A fitted model's guesses.

ML-DFT (r2SCAN) gives amorphous W-C-Si (35 at.% C and 21 at.% Si, balance W, mass density 2.679 g cm⁻³) (remark: a learned potential made the glass) a low-frequency dielectric constant of 16.9.
ML-DFT (r2SCAN) predicts that Ca4V5GeRh9 [Immm] has a G of 57 GPa.
ML-DFT (r2SCAN) predicts that Mn₁₁Pb₂As₆ [P3̄m1] has an E_form of -0.29 eV/atom.
ML-r²SCAN with hybrid band edges predicts that amorphous Zn0.6Si0.4O1.2N0.13 on Ga2AsSb (remark: a learned potential made the glass; this method failed a lab check) has an electron tunneling barrier of 1.48 eV.
ML-r²SCAN+rVV10 predicts that Re (101̄1) (P6₃/mmc)/Li₃AuO (100) (Pm3̄m), fit 2 (remark: this method failed a lab check) has a work per unit area to separate the interface into two free surfaces of 2.36 J/m².
ML-r²SCANh predicts that a neutral O vacancy in Sm₃InO₆ [P1̄] (in the oxygen-rich limit) has an E_f of 4.91 eV.
ML-r²SCAN+rVV10 predicts that Sn₉H₁₀N₄O₄ [P1̄] has an electron effective mass m* of 0.94 m_0.
ML-r²SCAN+rVV10 predicts that PrNbO₄ (221̄) (C2/c)/KNO₃ (112̄0) (R3m) (remark: this method failed a lab check) has a work per unit area to separate the interface into two free surfaces of 0.83 J/m².
ML-r²SCAN+rVV10 predicts that CaAlSbTe(101̄3) surface [P6₃mc] (from the bulk band edges) has an IP of 4.67 eV.
an ML model of a dielectric-dependent hybrid + spin-orbit coupling gives the interface of PbZr₀.₇₅Ti₀.₂₅O₃ with AgNbO₃, pseudomorphic on PbZr₀.₇₅Ti₀.₂₅O₃(001) (remark: this method failed a lab check) a conduction-band edge of AgNbO₃ above that of PbZr₀.₇₅Ti₀.₂₅O₃ of -1.08 eV.
ML-DFT (r2SCAN) gives K₄Sc₃US₈ [R3̄m] an E_form of -1.97 eV/atom.
ML-r²SCAN+rVV10 gives Lu₂HfSnS₆(010) surface [Pmc2₁] a surface energy σ of 0.43 J/m².
ML-DFT (r2SCAN) predicts that Ge₂Mn₃O₈(211) surface [P4₃32] has an IP of 5.91 eV.
ML-r²SCAN+rVV10 with HSE06 band edges predicts that a Ti₃AlC₂ (0001) (P6₃/mmc) contact to Ca₄Sb₂O (001) (I4/mmm) (remark: this method failed a lab check) has a ΦBn of -0.20 eV.
ML-DFT (r2SCAN) gives K₄Cu₂O [P3̄m1] a bulk modulus of 12.9 GPa.
ML-DFT (r2SCAN) predicts that Tl2Se2O7 [C2/c] has an electronic contribution to the dielectric constant of 3.41.
ML-DFT (r2SCAN) gives Be₇Zn₃Sn₈As₁₇P [P1] an electronic contribution to the dielectric constant of 12.0.
ML-r²SCAN+rVV10 gives amorphous SiTaON (28.6 at.% Si, 9.5 at.% Ta, 23.5 at.% O and 38.4 at.% N) (remark: a learned potential made the glass) a modulus of elasticity of 161 GPa.
ML-evGW0 predicts that ZrMnTe2Se7 [Pna21] has an estimated E_gap of 1.21 eV.
ML-r²SCAN+rVV10 gives RbNa₃Tl(101) surface [Cmmm] a surface energy σ of 0.24 J/m².
ML-DFT (r2SCAN) gives amorphous MgSiON (24.5 at.% Mg, 18.5 at.% Si, 47.9 at.% O and 9.1 at.% N) (remark: a learned potential made the glass) an energy of formation of -2.60 eV/atom.
ML-r²SCAN+U+rVV10 predicts that Rb3CoCl5 [I4/mcm] has an estimated E_gap of 3.56 eV.
ML-HSE06 + spin-orbit coupling gives In0.9375Ga0.0625P/In0.5Al0.5As on InP(001) (remark: this method failed a lab check) a valence-band edge of In₀.₉₃₇₅Ga₀.₀₆₂₅P above that of In₀.₅Al₀.₅As of -0.16 eV.
ML-DFT (r2SCAN) gives amorphous Fe-B-Co (20 at.% B and 7 at.% Co, balance Fe) (remark: a learned potential made the glass; the modulus is about 15% above a fully relaxed glass's) a modulus of elasticity of 177 GPa.